These calculated values have been blurred a little, so none is exact

1. rutile SnO2 [P42/mnm], 1NN complex of the Sn vacancy with Ta at a site normally held by Sn: approximate HSE06 (remark: Ta_Sn–v_Sn(+1) can rearrange into a lower defect; the host may rearrange around Ta_Sn–v_Sn(+1); the host may rearrange around Ta_Sn–v_Sn(0); Ta_Sn–v_Sn can rearrange into a lower defect) location of ε(+1/0) above the valence band edge 1.38 eV
2. 4H-SiC, complex of F at a C site and a vacancy on the Si site: approximate HSE06 (remark: v_Si can rearrange into a lower defect) energy gain upon F_C(+2) + v_Si(0) → F_C–v_Si(+2) 4.13 eV
3. monoclinic HfO2, N_O-Li_i pair: approximate HSE06 fixed-charge binding energy (q = +2) -0.6 eV
4. zinc-blende GaAs, nearest-neighbor pair of a gallium atom occupying an arsenic site and carbon at an arsenic site: approximate HSE06 binding energy with pair and constituents neutral 0.21 eV
5. β-Ga2O3 [C2/m], Zn substituting for Ga directly beside the Li_i defect: approximate HSE06 ε(+2/+1) referenced to the valence band edge 0.38 eV
6. hexagonal La2O3, strontium atom occupying a lanthanum site next to a H_i interstitial: approximate HSE06 transition level for 0/-2 relative to the VBM 3.32 eV
7. α-Al2O3 [R-3c], vacancy left by a missing O atom with the Al monovacancy as its nearest neighbour: approximate HSE06 (remark: v_Al can rearrange into a lower defect) Fermi-level-dependent binding energy at mid-gap 2.4 eV
8. α-quartz SiO2 [P3221], B_Si-Ga_Si pair: approximate HSE06 (remark: the host may rearrange around B_Si–Ga_Si(0)) binding energy, neutral complex from neutral partners 1.56 eV
9. wurtzite AlN, extra, interstitial H atom paired with an extra, interstitial N atom: approximate HSE06 pair binding energy (H_i(+1) + N_i(+1) → H_i–N_i(+2)) -0.3 eV
10. diamond cubic Si [Fd-3m], Ge on Si's site next to Sn on Si's site: approximate HSE06 binding energy (positive if they attract) (Ge_Si(0) + Sn_Si(0) → Ge_Si–Sn_Si(0)) -0.46 eV
11. fluorite CaF2, Y-on-Ca substitution paired with substitutional La on the Ca site at nearest-neighbour distance: approximate HSE06 equilibrium binding energy at the host's own trapped hole's level -0.38 eV
12. HfZrO4 [Pc], Mg on the Hf site next to N on the O site, an ordered alloy: approximate HSE06 (remark: the host may rearrange around Mg_Hf–N_O(0)) ε(0/-1) referenced to the valence band edge 2.35 eV
13. monoclinic ZrO2, Ti_Zr substitutional defect and Ga on the Zr sublattice on neighbouring sites: approximate HSE06 (remark: the host may rearrange around Ga_Zr–Ti_Zr(+2); the host may rearrange around Ga_Zr(+2); the host may rearrange around Ti_Zr(+2)) binding energy evaluated at the host's own trapped hole's level -0.11 eV